Surrogate-model predictions for possibly hypothetical materials (not simulated directly).

Task: estimate the ML-r²SCAN result for Y₂Ru in P3̄m1.
Answer: elastic constant (C44) 26.8 GPa